compound  method  remark  work of separation [J/m²]
Fd-3m LiZn(100) on C2/m CuAl(10-1), fit 2  ML-r2SCAN+rVV10  this method failed a lab check  2.2
cubic Li<sub>2</sub>O(111)/cubic CdF<sub>2</sub>(110) interface  ML-r2SCAN+rVV10  this method failed a lab check  1.1
cubic YB<sub>12</sub>(100)/monoclinic ZrS<sub>3</sub>(001) interface  ML-r2SCAN+rVV10  this method failed a lab check  1.3
cubic TbZn(111)/orthorhombic SnS(100) interface  ML-r2SCAN+rVV10  this method failed a lab check  2.2
cubic NiAl(111)/trigonal TiS<sub>2</sub>(0001) interface  ML-r2SCAN+rVV10  this method failed a lab check  1.7
cubic CaSe(100)/monoclinic SrAl<sub>4</sub>O<sub>7</sub>(100) interface  ML-r2SCAN+rVV10  this method failed a lab check  0.8
monoclinic MoTe<sub>2</sub>(001)/cubic VN(100) interface  ML-r2SCAN+rVV10  this method failed a lab check  0.7
cubic MgTe<sub>2</sub>(100)/orthorhombic BiVO<sub>4</sub>(010) interface  ML-r2SCAN+rVV10  this method failed a lab check  0.6
cubic MgSe(100)/orthorhombic Pd<sub>3</sub>B(010) interface  ML-r2SCAN+rVV10  this method failed a lab check  1.6
cubic YPd<sub>3</sub>(110)/tetragonal Pr<sub>2</sub>O<sub>2</sub>Te(103) interface  ML-r2SCAN+rVV10  this method failed a lab check  1.7
Fm-3m CsF(100) on Cmme Pb2OClF(010)  ML-r2SCAN+rVV10  this method failed a lab check  0.2
Fm-3m LiBr(100) on I-42m Zr3GeO8(001)  ML-r2SCAN+rVV10  this method failed a lab check  0.8